Estimated by a model fitted to DFT

Crystal & Space group & System & Theory & Remark & Result \\
\hline
monoclinic gallia & - & vanadium interstitial complexed with an As-on-Ga substitution & ML-HSE06 & shallow levels aren't counted & transition level above valence band (+4/+3) 1.95 eV \\
wurtzite ZnO & P63mc & Ga atom occupying an O site next to a Zr atom occupying a Zn site & ML-estimated HSE06 & shallow levels aren't counted & ε(+3/+1) above the valence band maximum 0.72 eV \\
CuAu-I ordered InGaAs2 & P-4m2 & nearest-neighbour pair of Be occupying one Ga site and the Ag_In substitutional defect, an ordered alloy & ML-HSE06 & shallow levels aren't counted & -1/-2 level relative to the VBM 0.34 eV \\
C & Fd-3m & nearest-neighbor pair of a K interstitial and substitutional Mg on the C sublattice & surrogate HSE06 & shallow levels aren't counted & E(0/-1) − E_VBM 2.42 eV \\
2H-AlN & - & In on Al's site next to interstitial N & ML-estimated HSE06 & shallow levels aren't counted & (-1/-3) level measured from the valence band maximum 4.87 eV \\
polar orthorhombic HfO2 & Pca21 & single K atom replacing Hf paired with N substituting for O at nearest-neighbour distance & ML-estimated HSE06 & shallow levels aren't counted & transition level above valence band (0/-1) 2.44 eV \\
θ-Al2O3 & - & 1NN complex of the O_Al substitutional defect with the C-on-O substitution & ML-HSE06 & shallow levels aren't counted & ε(+3/+2) above the valence band maximum 2.06 eV \\
3C-SiC & - & C_Si substitution paired with platinum replacing a silicon atom & estimated HSE06 & shallow levels aren't counted & position of the +1/0 level above the VBM 0.42 eV \\